Estimated by a model fitted to DFT

formula, theory, ideal work of separation (W_sep) [J/m²]
Fm-3m ThGe(100) on P42/mnm RuO2(110), estimated r²SCAN+rVV10, 3.38